Rough figures, taken from calculations and perturbed at random

Within approximate HSE06, C on O's site next to Zr on Hf's site in monoclinic HfO2 is found to have a neutral-state association energy of -0.16 eV.

A vacant aluminum site beside carbon substituting for nitrogen in w-AlN was studied in approximate HSE06 (remark: C_N–v_Al(+5) can rearrange into a lower defect; C_N–v_Al(+5) may not be converged; C_N–v_Al(+4) can rearrange into a lower defect; C_N–v_Al(+4) may not be converged; C_N–v_Al can rearrange into a lower defect), where its thermodynamic charge transition level (+5/+4) from the valence band equals 0 eV.